Machine-learning estimates, not calculations

* 4H-SiC, complex of Zr replacing a Si atom and a C atom at an interstitial site: ML-HSE06 (remark: shallow levels aren't counted) ε(0/-1) − E_V 2.22 eV